Zr5Fe4Ru in P4/mmm, #123 was studied in ML-DFT (r2SCAN), where its predicted band gap equals 0.00 eV.
Within ML-DFT (r2SCAN), Pd4InSb3 in Imm2, #44 is found to have a predicted band gap of 0.00 eV.